Estimates for ideal, clean interfaces

surrogate r2SCAN+rVV10 run on Ir2P(100) [Fm-3m]/In4Se3(010) [Pnnm] (remark: this method failed a lab check: work of separation) finished: work of separation = 1.3 J/m²